Estimates for ideal, clean interfaces

Within ML-estimated r²SCAN+rVV10, the WB(001)/Ti8Se3(20-1) interface is found to have a W_sep of 4.64 J m-2.
Within ML-estimated r²SCAN+rVV10, the Ba2ZrS4(001)/InTaO4(010) interface is found to have a W_sep of 1.4 J m-2.